Task: estimate the ML model of a dielectric-dependent hybrid+SOC result for β-In0.25Ga1.75O3/β-Al0.25In0.25Ga1.5O3 on β-Al0.5Ga1.5O3(010) (remark: this method failed a lab check).
Answer: VBO (first layer − the second layer) 0.0 eV

Q: What does an ML model of a dielectric-dependent hybrid+SOC give for β-In0.5Ga1.5O3/β-Al0.25In0.25Ga1.5O3 on β-Ga2O3(010) (remark: this method failed a lab check)?
A: The VBO (first layer − the second layer) is 0.0 eV.